About these data: all values are estimated by a machine-learned model of the named method and are neither calculated nor measured. Some random noise has been added.

We report the ML-estimated HSE06 binding energy (energy released when two neutral defects form a neutral pair) for monolayer WS2 containing La occupying one W site and Te occupying one S site as nearest neighbours as -0.01 eV.
The ML-estimated HSE06 data give the binding energy (neutral pair relative to its separate neutral parts, positive if bound) for a complex of an extra F atom between lattice sites and interstitial Pd at nearest-neighbour separation in cubic BN as 4.3 eV.
For interstitial Hf at an interface site in the IrGe/Si(111) stack (remark: an idealized interface), the dopant segregation energy (positive if the dopant prefers the semiconductor interior to every interface site) expected from ML-estimated r2SCAN is -3.8 eV.
ML-estimated r2SCAN+rVV10 work of separation (relaxed separated slabs minus the joined interface, per unit area, with the impurity on its preferred side) for NiAl(110) in contact with LiAlO2(100) (γ-LiAlO2 structure) across an interface containing Si at 0.59 monolayer coverage (remark: this method failed a lab check: a work of adhesion's change between two substrates): 0.7 J/m².
